Surrogate-model predictions for possibly hypothetical materials (not calculations)

Si0.36S0.33Sb0.31 glass; ML-r2SCAN with HSE06's shift (remark: a learned potential made the glass; this method failed a lab check); predicted Tauc gap: 0.93 eV
amorphous Fe65Al27Ca8 oxide; ML-r2SCAN with HSE06's shift (remark: a learned potential made the glass; this method failed a lab check); predicted Tauc gap: 4.02 eV
amorphous Sc95La5 oxide; ML-r2SCAN with HSE06's shift (remark: a learned potential made the glass; this method failed a lab check); predicted Tauc gap: 5.37 eV
In0.44Si0.31Sb0.25 glass; ML-r2SCAN with HSE06's shift (remark: a learned potential made the glass; this method failed a lab check); predicted Tauc gap: 0.45 eV